Estimates for ideal, clean interfaces

ML-r2SCAN+rVV10 gives cubic V3Sn(100)/tetragonal Ta4N5(001) an interfacial work of separation of 3.22 J m⁻².